Estimates, from a fitted model

# ML-estimated formation enthalpy [eV atom⁻¹]; ML-estimated polycrystalline shear modulus [gigapascals]; ML-estimated atomic volume [Å³]; ML-estimated Debye temperature θ_D [kelvin]; ML-estimated thermal conductivity [W/(m K)]
ZnBaBr4: -1.88 9 33 152 0.62
PtCs3I7: -1.03 5.4 44 97.7 0.40
Ba3O4: -2.59 27 19.5 260 1.3
CaNd4O7: -3.65 61 15.1 395 1.8
NaBrO2F2 [Cmcm]: -1.11 12 15.3 252 1.1
Pd0.41Ag0.59I: -0.30 8 30 113 0.58
Bi2S2.7Se0.3O19.75H15.5: -1.17 14 10.4 302 1.0
SrMgSi2O6 [#15]: -3.33 67 11.6 591 4.4
In2CdLi6TeO10: -1.94 52 10.4 462 2.2
K3BiCl6: -1.73 7.7 30 172 0.59
Y7ScPt6O24: -2.47 90 11.7 435 3.9
CsAuCl4: -1.09 4.9 31 111 0.69
BiF4: -2.06 21 15.0 226 1.5
CsIBr2: -1.17 4.8 39 103 0.41
YBSbP: -0.69 46 19.9 339 9
PTl: 0.00 25 26 201 7.1
CaPt: -0.86 32 21 230 90
GePt3: -0.40 59 14.8 237 1.5
Na6As4S9 [P1]: -0.78 12 23 237 1.2
Ta0.9Nb0.1C0.99: -0.74 220 11.0 608 46
RbGdMo2O8: -2.52 22 16.1 275 2.4
Ir0.9Mo0.1S2: -0.50 51 17.0 300 13
Pb2Eu: -0.59 19 31 139 12
H4ZnO3: -1.25 16 9.0 379 4.6
BiY7O12: -3.50 62 14.6 441 2.6
SmNaO2: -3.03 53 14.7 408 4.1
ZnIn3O: -0.42 17 21 170 18
Al0.3465Ga0.0035Fe2.41O4 [#227]: -1.92 70 10.3 587 7.4
Li2Eu2O2: -2.08 26 17.9 297 3.0
KCsTeBr6: -1.16 6.6 35 125 0.40
PdFeRb2Br8: -1.08 6.2 32 127 0.79
CeKCs2Cl6 [#225]: -2.48 9 36 167 0.72